Estimates from a network trained on simulations for real and hypothetical materials

CoSi contact to CdSe(0001); ML-r²SCAN; interface energy 1.81 J/m²
V3Rh on CdS(10-10); ML-r²SCAN; interface energy 0.81 J/m²
ErGa₂ contact to AlGaN₂(101̄0); ML-r²SCAN; interface energy 0.86 J/m²
IrSn2 on InAlP2(001); ML-r²SCAN; interface energy 0.93 J/m²
ZrBi contact to 3C-SiC(110); ML-r²SCAN; interface energy 1.78 J/m²
ScGa3 on β-Ga2O3(-201); ML-r²SCAN; interface energy -1.70 J/m²
Mg₂La contact to CdTe(001); ML-r²SCAN; interface energy -1.26 J/m²
ZrOs on ZnO(10-10); ML-r²SCAN; interface energy -1.21 J/m²
ScIr on AlGaSb2(001); ML-r²SCAN; interface energy 0.53 J/m²
PdCu on AlN(000-1); ML-r²SCAN; interface energy 2.00 J/m²
Pt3Te4 on Ge(001); ML-r²SCAN; interface energy 0.44 J/m²
PdSn₄ contact to SiGe(110); ML-r²SCAN; interface energy 0.65 J/m²
Ru₂Si contact to AlGaAs₂(110); ML-r²SCAN; interface energy 0.96 J/m²
Er₅Ga₃ contact to AlN(0001̄); ML-r²SCAN; interface energy 1.23 J/m²
NbRh3 on diamond(001); ML-r²SCAN; interface energy 4.25 J/m²
LaIr₂ contact to Si(111); ML-r²SCAN; interface energy -0.49 J/m²